Surrogate-model predictions

YOF(01-12) (R-3m) with an AcCl3(10-10) (P6_3/m) overlayer / ML-predicted r²SCAN+rVV10 / interfacial work of separation 0.39 J m-2
ThNi2(0001) (P6/mmm) with a NiAl(111) (Pm-3m) overlayer / ML-predicted r²SCAN+rVV10 / interfacial work of separation 4.74 J m-2
P63/mmc Ru(10-10) on P-3m1 MgAl2C2(10-11) / ML-predicted r²SCAN+rVV10 (remark: this method failed a lab check: work of separation) / interfacial work of separation 2.69 J m-2
SrGa2Te4(110) (Cccm) with a TiTe2(0001) (P-3m1) overlayer / ML-predicted r²SCAN+rVV10 (remark: this method failed a lab check: work of separation) / interfacial work of separation 0.24 J m-2
YCu5(10-10) (P6/mmm) with a BiTi8O7(010) (Cmmm) overlayer / ML-predicted r²SCAN+rVV10 / interfacial work of separation 1.91 J m-2
Xe(111) (Fm-3m) with a ZrIr3(111) (Pm-3m) overlayer / ML-predicted r²SCAN+rVV10 (remark: this method failed a lab check: work of separation) / interfacial work of separation 0.32 J m-2
W(110)/TiAl-terminated antiperovskite-structured Ti3AlC(001) / ML-predicted r²SCAN+rVV10 (remark: this method has passed no lab check, and failed one on pairs that react) / interfacial work of separation 4.16 J m-2
KI(100) (Fm-3m) with a Ca2Ge(001) (Pnma) overlayer / ML-predicted r²SCAN+rVV10 / interfacial work of separation 0.37 J m-2
TaB2(0001) (P6/mmm) with a TaB(010) (Cmcm) overlayer / ML-predicted r²SCAN+rVV10 / interfacial work of separation 6.06 J m-2
WN(0001) (P-6m2) with a TiH2(101) (I4/mmm) overlayer / ML-predicted r²SCAN+rVV10 / interfacial work of separation 4.19 J m-2
BaB2Se6(001) (Cmce) with a TiAl3(001) (I4/mmm) overlayer / ML-predicted r²SCAN+rVV10 (remark: this method failed a lab check: work of separation) / interfacial work of separation 1.81 J m-2
Im-3m Na(111) on Pbcn CaNb2O6(100) / ML-predicted r²SCAN+rVV10 (remark: this method failed a lab check: work of separation) / interfacial work of separation 1.17 J m-2